# A fitted model's guesses (not first-principles results)

With ML-GW (G₀W₀@r2SCAN), we obtain for Mg$_2$TeS (No. 122) an estimated band-gap energy (incl. SOC) of 4.15 eV.